Task: estimate the ML-r2SCAN shifted to the HSE06 gap result for rhombohedral AuC2F8Na (R-3).
Answer: α at 589 nm (direct transitions only) 0.0 per μm